ZnGaON (Pca21, #29), Li-on-Zn substitution by ML-DFT-HSE06 (remark: further charges may be stable) => ε(0/-1) − E_v 0.80 eV
TbIrCo3 (1-10) (P1, #1) by an ML model of the study of adsorption in HSE06 (starting from r²SCAN+rVV10's structures) => HSE06 adsorption energy of CO -2.43 eV
In0.25Al0.625Ga0.125As/Al0.6875In0.3125As heterostructure on GaSb(001) by ML-HSE06 + SOC (remark: this method failed a lab check) => conduction band step from In0.25Al0.625Ga0.125As to In0.3125Al0.6875As 0.10 eV
50ZnO-39SiO2-11TiO2 glass (mol%) by ML-r²SCAN+rVV10 (remark: a learned potential made the glass) => Young modulus 81 GPa
59ZrO2·41GeO2 glass by ML-r²SCAN+rVV10 (remark: a learned potential made the glass) => ρ 4.96 g/cm³
Al7SbSi16O42(O2)3 (P1, #1) by ML-r²SCAN+rVV10 => bulk elastic modulus 58 GPa
BaRaCoSbO6 (C2/m, #12) by ML-r²SCAN+U => average electron effective mass 20.1 m_0
DyMn2O5 (Pbam, #55) by ML-DFT-HSE06 => ε_∞ 5.26
Ba5InTe6 (C2/m, #12) by ML-DFT-HSE06 => formation energy from the elements -1.67 eV per atom
ScHf2P2 (P4/mbm) by ML-DFT-PBEsol => bulk elastic modulus 145 GPa
Rh (111)/rock salt-structured KCl (001) stack by ML-r²SCAN+rVV10 with HSE06 band edges => electron Schottky barrier 2.91 eV
Fm-3m Rb2TeCl6 (111) covered by R-3m B6As (0001), coincidence cell 2 by ML-r²SCAN+rVV10 (remark: this method failed a lab check) => work of separation 0.97 J m-2
non-crystalline Hf₀.₅₃B₀.₃₈Al₀.₀₉O₁.₄₄N₀.₂₂ by ML-r²SCAN+rVV10 (remark: a learned potential made the glass) => ρ 6.77 g/cm³
BaInAlF6 (P3m1, #156) by ML-DFT-r2SCAN => hole effective mass 3.12 m_0
W(110) on LaScO3(100) (orthorhombic perovskite structure) by ML-r²SCAN+rVV10 with HSE06 band edges => electron Schottky barrier 1.74 eV
62.2SiO2-34.2ZrO2-3.6Li2O glass (mol%) by ML-r²SCAN+rVV10 (remark: a learned potential made the glass) => ρ 3.23 g/cm³
amorphous Si54Ge30Al16 oxide by ML-r²SCAN with HSE06's shift (remark: a learned potential made the glass; this method failed a lab check) => predicted optical band gap E_g from the Tauc plot 5.53 eV
Tm2Ni2O5 gate dielectric on InP by ML-r²SCAN with hybrid band edges (remark: a learned potential made the glass; this method failed a lab check; 4f levels left out) => conduction band offset (CBO, Tm2Ni2O5 minus InP) 1.99 eV
Mg2SeS (I-42d), Mg vacancy by ML-r²SCAN+rVV10 with HSE06 band edges (remark: further charges may be stable) => ε(0/-1) − E_v 1.65 eV
Ti6Pd7Al16 (Fm-3m) by ML-DFT-r2SCAN => electrical resistivity at 300 K 76 micro-ohm cm
C16H14Cl2N2 (P-1, #2) by ML-r²SCAN+rVV10 => average electron effective mass 4.7 m_0
FrPrF4 (Pnma), (100) surface, from the bulk band edges by ML-DFT-HSE06 (remark: 4f levels left out) => valence band maximum below the vacuum level 7.85 eV
Mg3TaO5 (P21/m, #11) by ML-r²SCAN+rVV10 => predicted band gap 0.72 eV
Mo2N (Pmm2), (001) surface by ML-RPBE => RPBE adsorption energy of N -0.97 eV
MgCu2In2 (Pmmn, #59) by ML-DFT-r2SCAN => plasma frequency 6.75 eV
CdTe/Zn0.0625Cd0.5625Mg0.375Te heterostructure on CdTe(110) by ML-HSE06 + SOC (remark: this method failed a lab check) => valence band step from Zn0.0625Cd0.5625Mg0.375Te to CdTe 0.23 eV
AuAl2 on a Si (111) substrate, with Pt segregated at the interface by ML-DFT-r2SCAN => interfacial energy 0.21 J m-2
Be2Ge2NP3 (C2, #5), vacancy on the N sublattice by ML-r²SCAN with HSE06 band edges (remark: further charges may be stable) => ε(+1/0) − E_v 1.04 eV
W5Si3 on Si(001) by ML-DFT-r2SCAN => interfacial energy 1.54 J m-2
Ti0.84Hf0.09Ge0.07O0.8N0.8 glass by ML-r²SCAN+rVV10 (remark: a learned potential made the glass) => Young modulus 157 GPa
Ba2SbOF7 (P4mm, #99) by ML-r²SCAN+rVV10 => predicted band gap 3.79 eV
InGeAsSe (P21, #4) by ML-r²SCAN and r²SCAN+rVV10 => ε_∞ 10.3